Compound	Space group	Case	Functional	Result
Rh-In-Ga compound Rh9In2Ga	P4/mmm	-	ML-r2SCAN	33 component of the elastic stiffness tensor in Voigt notation 276 GPa
PbSHBr	C2/m	-	ML-r²SCAN+rVV10	DOS effective mass m*_DOS (holes) 1.5 m_0
rubidium lithium ruthenium oxide RbLi6RuO6	R-3m	-	ML-r2SCAN	E_coh with spin-orbit coupling 4.3 eV atom⁻¹
barium scandium tantalum selenide Ba2ScTaSe6	Fm-3m	-	ML-r2SCAN	atomization energy per atom 4.8 eV atom⁻¹
Sc-Hf-Ti compound ScHf2Ti3	P2_1	-	ML-r2SCAN	ħω_p,min 2.0 eV
Hf2O2SeS	P2_1	T/K = 300	ML-r2SCAN	heat-capacity-weighted anharmonic linewidth (% of frequency) 1.2
Hf-Y-Pt compound HfY6Pt	P4/mmm	-	ML-r2SCAN	Fermi-level density of states g(E_F) in the presence of SOC 1.0 per eV per atom
Pd2Ca2Si6P	Amm2	-	ML-r2SCAN	perceptual lightness L* 73
Ac2TiIn3SiPd10	P2221	-	ML-r2SCAN	mean imaginary part of the interband dielectric function from 800 to 2500 nm 39
Mn-Cu-Al compound MnCu2Al3	Cmmm	-	ML-r2SCAN	Im ε_inter at ħω = 1.25 eV 32
HfTeV4	F222	-	ML-r2SCAN	Poisson coefficient 0.31
AgInO2 (01-12) (R-3m)/Si (100) (Fd-3m) stack, lattice match 2	-	-	ML-r²SCAN+rVV10	d_min (film–substrate) 1.6 Å
VSb2O7	Fdd2	-	ML-r²SCAN+U	logarithmic derivative of the magnetic moment with respect to volume 0.3
vanadium rhodium phosphide V9Rh2P4	P4/mbm	-	ML-r2SCAN	absorption cross section per unit volume of a small sphere in water from 700 to 1350 nm 3.4 μm²/μm³
Dy-Zn-Al compound DyZnAl	P-62m	-	ML-r2SCAN	33 component of the elastic stiffness tensor in Voigt notation 137 GPa
C16H13BrOS	Cc	-	ML-r²SCAN+rVV10 shifted to the HSE06 gap	long-wavelength birefringence 0.3
Tm-Ni-Tl compound TmNiTl	P-62m	-	ML-r2SCAN	v_l 3.5 km/s
Au3Pt2CoLa3Ba	P1	-	ML-r2SCAN	reflectivity (650 nm) 51 %
Ru5Hf2GeB2	P4/mbm	-	ML-r2SCAN	absorption cross section per unit volume of a small sphere in water from 400 to 700 nm 8.1 μm²/μm³
CdCoAgSiSe4	I-4	-	ML-r2SCAN	average phonon frequency 159 cm^-1
BaCu2S4	P2/m	-	ML-r²SCAN shifted to the HSE06 gap	zero-frequency electronic refractive index 2.8
Zn8YDy7Te7O	P6_3/mmc	-	ML-r2SCAN	average volume per atom 23 Å³/atom
C8H5BrCl3N3	P2_1/m	-	ML-r²SCAN+rVV10	hole effective mass along c 4 m_0
bismuth copper scandium oxide BiCuSc4O8	R3m	-	ML-r2SCAN	highest longitudinal-optic (LO) polar mode frequency 696 cm^-1
Co (0001)/Ru-ended RuSi (111) (caesium chloride type)	-	-	ML-r²SCAN+rVV10	separation between the metal and substrate slabs 1.9 Å
Ti5As4Se2O18	Pmmn	-	ML-r²SCAN+U shifted to the HSE06 gap	Abbe number 15
ThAs2O6Br2	P-3m1	-	ML-r²SCAN+rVV10 shifted to the HSE06 gap	optical birefringence at 589 nm 0.11
SnAg4Ga3Al8Sr4	Imm2	-	ML-r2SCAN	mean imaginary part of the interband dielectric function from 800 to 2500 nm 29
NiBaTe2Se4	Ibam	-	ML-r²SCAN+rVV10	reflectivity (450 nm) 37 %
Ba-Pd-Zn compound Ba2PdZn	Amm2	-	ML-r2SCAN	root-mean-square Fermi velocity 4.2 ×10⁵ m/s
calcium bismuth iodide Ca2BiI	P6_3/mmc	-	ML-r²SCAN+rVV10	atomization energy per atom 3.4 eV atom⁻¹
K7NaAg4Sb4	P-1	at 300 K	ML-r²SCAN+rVV10	median phonon group velocity (heat-carrying modes) 1.5 km/s